Estimated by a model fitted to DFT

crystal	space group	case	method	remark	E(+/0) - E_VBM [eV]
4H-SiC	P63mc	N on C's site next to Te on Si's site	surrogate hybrid DFT (HSE06)	shallow levels aren't counted	2.89